Machine-learning estimates, not calculations

ML-r2SCAN+rVV10 predicts that a LiOH(001)/hexagonal CdS(11-20) stack has a W_sep of 0.25 J/m^2.

ML-r2SCAN+rVV10 predicts that a Pd3Sn(111)/NaBr(100) stack (remark: this method failed a lab check: work of separation) has a W_sep of 0.49 J/m^2.

ML-r2SCAN+rVV10 gives an Ir(100)/MgPd(110) stack a W_sep of 4.02 J/m^2.

ML-r2SCAN+rVV10 predicts that a HoRh(110)/Tl(10-10) stack has a W_sep of 1.71 J/m^2.